Values estimated by a neural network for real and hypothetical materials:

Sr0.5Ba0.5HfO3/La0.5Bi0.5In0.5Y0.5O3 interface, (001) orientation, at the in-plane lattice constant of SrTiO3 by an ML model of a dielectric-dependent hybrid + spin-orbit coupling (remark: this method failed a lab check) => CBO (La0.5Bi0.5In0.5Y0.5O3 − Ba0.5Sr0.5HfO3) -0.6 eV
Ca4Cu3In (space group Pmm2) by ML-r2SCAN => formation enthalpy -0.2 eV atom⁻¹
Ti5Nb3Ga20W (space group C2) by ML-r2SCAN => formation enthalpy -0.4 eV atom⁻¹
amorphous Sn66Al21In13 oxide by ML-r²SCAN+rVV10 (remark: a learned potential made the glass) => E-modulus 135 GPa